Neural-network predictions for materials that may not exist (not simulated directly).

Calculations on a film of cubic Na2S (110) on cubic InAs (110) with ML-r2SCAN+rVV10 with HSE06 band edges yield a valence band discontinuity ΔEv (positive if higher in Na2S) of -2.02 eV.

Calculations on a film of zinc-blende AgI (110) on rhombohedral MoS2 (0001) with ML-r2SCAN+rVV10 with HSE06 band edges yield a valence band discontinuity ΔEv (positive if higher in AgI) of -0.28 eV.

With ML-r2SCAN+rVV10 with HSE06 band edges, we obtain for a film of cubic BaO (100) on trigonal Ge2Sb2Te5 (0001) a valence band discontinuity ΔEv (positive if higher in BaO) of -0.43 eV.

With ML-r2SCAN+rVV10 with HSE06 band edges, we obtain for a film of orthorhombic GeSe (100) on monoclinic Bi2O3 (10-1) a valence band discontinuity ΔEv (positive if higher in GeSe) of 1.65 eV.

Calculations on a film of chalcopyrite MgGeAs2 (001) on cubic HfO2 (110) with ML-r2SCAN+rVV10 with HSE06 band edges yield a valence band discontinuity ΔEv (positive if higher in MgGeAs2) of 3.46 eV.

Calculations on a film of chalcopyrite AgInTe2 (001) on AlLuS2 (110) [I-42d] with ML-r2SCAN+rVV10 with HSE06 band edges yield a valence band discontinuity ΔEv (positive if higher in AgInTe2) of 0.04 eV.

Calculations on F-43m GaAs(111)A on F-43m GaSb(110) with ML-r2SCAN+rVV10 with HSE06 band edges yield a valence band discontinuity ΔEv (positive if higher in GaAs) of -0.39 eV.

Calculations on a film of monoclinic ScAl3N4 (010) [wurtzite (11-20)] on ε-GaSe (0001) with ML-r2SCAN+rVV10 with HSE06 band edges yield a valence band discontinuity ΔEv (positive if higher in ScAl3N4) of -0.60 eV.

Calculations on a film of cubic PbSe (111) on cubic Cu3TaS4 (100) with ML-r2SCAN+rVV10 with HSE06 band edges yield a valence band discontinuity ΔEv (positive if higher in PbSe) of 1.50 eV.

With ML-r2SCAN+rVV10 with HSE06 band edges, we obtain for Cmcm MgTi2O5(110) on Pnma Ba3GeO(010), fit 2 a valence band discontinuity ΔEv (positive if higher in MgTi2O5) of -4.03 eV.

Calculations on a film of trigonal AgScSe2 (0001) on orthorhombic Bi2SiO5 (100) with ML-r2SCAN+rVV10 with HSE06 band edges yield a valence band discontinuity ΔEv (positive if higher in AgScSe2) of 2.90 eV.

With ML-r2SCAN+rVV10 with HSE06 band edges, we obtain for a film of tetragonal Si3Ge (112) [diamond structure (110)] on ferroelectric orthorhombic HfO2 (110) a valence band discontinuity ΔEv (positive if higher in Si3Ge) of 4.29 eV.

Calculations on a film of monoclinic As2Te3 (201) on cubic HfO2 (110) with ML-r2SCAN+rVV10 with HSE06 band edges yield a valence band discontinuity ΔEv (positive if higher in As2Te3) of 1.76 eV.

Calculations on a film of tetragonal Bi2O2Se (112) on cubic BP (111)B with ML-r2SCAN+rVV10 with HSE06 band edges yield a valence band discontinuity ΔEv (positive if higher in Bi2O2Se) of -1.16 eV.

With ML-r2SCAN+rVV10 with HSE06 band edges, we obtain for Pm-3m KMgF3(110) on F-43m GaSb(110) a valence band discontinuity ΔEv (positive if higher in KMgF3) of -6.70 eV.

Calculations on a film of Nowotny–Juza LiZnN (110) on monoclinic Ba2Bi2O5 (10-1) with ML-r2SCAN+rVV10 with HSE06 band edges yield a valence band discontinuity ΔEv (positive if higher in LiZnN) of 1.60 eV.